Values estimated by a neural network for known or invented materials.

Calculations on Nb3Os on an AlN(0001) substrate with ML-r2SCAN with HSE06 band edges (remark: this method failed a lab check) yield an electron Schottky barrier of 2.73 eV.
With ML-DFT-r2SCAN, we obtain for O9Po2Sr3Zr [P21/c, no. 14] a formation energy from the elements of -2.50 eV per atom.
Calculations on the (1 0 0) As2Te3 surface [Cmc21, no. 36] (from the bulk band edges) with ML-DFT-HSE06 yield an ionization energy of 5.08 eV.
Calculations on AsGeInSe [Pmn21, no. 31] with ML-DFT-HSE06 yield an estimated band gap E_g of 1.03 eV.